1. Mg12AlGaAu2 in Cm: ML-DFT (r2SCAN) interband ε2 (5 eV) 1.62
2. Ca5Pt2Sb in I4/mcm: ML-DFT (r2SCAN) interband ε2 (5 eV) 5.80
3. NbRh$_{6}$Ir$_{2}$ in C2/m: ML-DFT (r2SCAN) interband ε2 (5 eV) 6.70
4. GdV12Si3Hg3W in P2/m: ML-DFT (r2SCAN) interband ε2 (5 eV) 9.4
5. MoO in Pm-3m: ML-DFT (r2SCAN) interband ε2 (5 eV) 5.02
6. Zn4Sb3Te in I-42m: ML-r²SCAN+rVV10 interband ε2 (5 eV) 10.8
7. CaScAgPAuS in Cmcm: ML-DFT (r2SCAN) interband ε2 (5 eV) 7.13
8. ScBa$_{4}$Fe$_{5}$ in P4/mmm: ML-DFT (r2SCAN) interband ε2 (5 eV) 3.39
9. V$_{3}$RuSn$_{2}$C$_{2}$ in P3m1: ML-DFT (r2SCAN) interband ε2 (5 eV) 13.6
10. Li6Mn7FeCu3Sn3 in P-4: ML-DFT (r2SCAN) interband ε2 (5 eV) 6.67
11. Ca9Pt3RhCl3 in R-3m: ML-r²SCAN+rVV10 interband ε2 (5 eV) 3.95
12. WMnCo$_{6}$ in P4/mmm: ML-DFT (r2SCAN) interband ε2 (5 eV) 7.42
13. Sc$_{5}$MgSe$_{4}$ in I4/m: ML-DFT (r2SCAN) interband ε2 (5 eV) 6.77
14. Sr$_{2}$GaSi$_{7}$ in P-3m1: ML-DFT (r2SCAN) interband ε2 (5 eV) 9.8
15. Y$_{6}$GeSe$_{5}$ in C2/m: ML-DFT (r2SCAN) interband ε2 (5 eV) 6.60
16. BaCuFe2 in Cmcm: ML-DFT (r2SCAN) interband ε2 (5 eV) 4.19
17. ScMgAl in I4mm: ML-DFT (r2SCAN) interband ε2 (5 eV) 7.22
18. Rh$_{3}$LaCu in C2/m: ML-DFT (r2SCAN) interband ε2 (5 eV) 7.98
19. Sb10Zn in C2/m: ML-DFT (r2SCAN) interband ε2 (5 eV) 2.94
20. Sr$_{13}$Mn$_{2}$Al$_{6}$Ga$_{2}$P$_{2}$ in P4/mmm: ML-DFT (r2SCAN) interband ε2 (5 eV) 4.21
21. TiNb2Si6 in C222: ML-DFT (r2SCAN) interband ε2 (5 eV) 21.2
22. Ti$_{5}$ScC$_{5}$ in C2/m: ML-DFT (r2SCAN) interband ε2 (5 eV) 9.7
23. BaCa$_{6}$In$_{5}$Ga$_{20}$ in P1: ML-DFT (r2SCAN) interband ε2 (5 eV) 4.47
24. Hf2ScAl15Cr3 in P-3m1: ML-DFT (r2SCAN) interband ε2 (5 eV) 11.6
25. Rh3ZnMg2 in P4/mmm: ML-DFT (r2SCAN) interband ε2 (5 eV) 4.95
26. Sc$_{2}$AuSi$_{3}$ in Fmmm: ML-DFT (r2SCAN) interband ε2 (5 eV) 9.4
27. La$_{11}$Al$_{3}$Cu$_{9}$Pd$_{3}$ in Cmce: ML-DFT (r2SCAN) interband ε2 (5 eV) 6.59
28. Pd6Au5Al in Immm: ML-DFT (r2SCAN) interband ε2 (5 eV) 4.99
29. Sr$_{3}$Al$_{2}$Si$_{4}$ in C2/m: ML-DFT (r2SCAN) interband ε2 (5 eV) 7.31
30. La$_{12}$Zn$_{5}$Sn in Immm: ML-DFT (r2SCAN) interband ε2 (5 eV) 5.09
31. HfTa14B6C3 in C2/m: ML-DFT (r2SCAN) interband ε2 (5 eV) 11.8
32. BaPtGeSi2 in I4mm: ML-DFT (r2SCAN) interband ε2 (5 eV) 8.09